Rough figures, taken from calculations and perturbed at random

approximate HSE06 gives the Sn_Ge-V_Ge pair in SiGe, ordered as zinc blende (the real alloy is random) (remark: Sn_Ge–v_Ge(0) can rearrange into a lower defect; Sn_Ge–v_Ge(-1) can rearrange into a lower defect) a ε(0/-1) − E_V of 0.76 eV.
approximate HSE06 predicts that Mg replacing a Zn atom paired with a Zn_Ga substitution in InGaZnO4 (P2/m) (an ordered alloy) has a charge-neutral pair binding energy of 0.18 eV.
approximate HSE06 gives C replacing an O atom paired with Ca at a Hf site in monoclinic HfO2 (P21/c) (remark: the host may rearrange around C_O–Ca_Hf(+4)) a +4/+2 level, VBM-referenced of 2.58 eV.
approximate r2SCAN gives Br migration by the interstitial mechanism in SrTiO3 (I4/mcm) (tetragonal, charge +1) (remark: The lowest form's or the saddle's largest moves, in the smaller cell and then in HSE06, add up to over 0.8 Å, so HSE06's value is less sure) a rate-limiting migration barrier (in all three dimensions) of 1.5 eV.
approximate HSE06 gives N vacancy in β-Si3N4 a -1/-2 level, VBM-referenced of 5.22 eV.
approximate HSE06 gives a single P atom replacing Si directly beside a single As atom replacing Si in 4H-SiC (P63mc) a +2/0 ionization level above the VBM of 2.51 eV.
approximate HSE06 gives a complex of a Hf atom occupying a Ge site and the Ge vacancy in quartz-type GeO2 (remark: Hf_Ge–v_Ge(-2) can rearrange into a lower defect; v_Ge can rearrange into a lower defect) a charge-conserving binding energy for Hf_Ge(0) + v_Ge(-2) → Hf_Ge–v_Ge(-2) of 2.24 eV.
approximate HSE06 predicts that the Sn_C-H_i complex in C (Fd-3m) has a fixed-charge binding energy (q = -1) of 0.05 eV.
approximate HSE06 predicts that the Mg_In-P_In complex in ZB InP has a binding energy (positive if they attract) (Mg_In(-1) + P_In(0) → Mg_In–P_In(-1)) of -0.31 eV.
approximate HSE06 gives N on O's site next to interstitial Cu in α-Al2O3 (R-3c) an energy released by the reaction N_O(+1) + Cu_i(+2) → N_O–Cu_i(+3) of -0.34 eV.
approximate HSE06 gives Ca on Al's site next to Y on Al's site in wurtzite AlN a defect-pair binding energy for Ca_Al(-1) + Y_Al(0) → Ca_Al–Y_Al(-1) of 0.19 eV.
approximate HSE06 gives a H atom at an interstitial site beside a Si_Y substitution in cubic Y2O3 (remark: Si_Y–H_i(-2) has rearranged away from the named sites; some electrons of Si_Y(-2) may be the host's own) an equilibrium binding energy at the conduction band's bottom of -0.71 eV.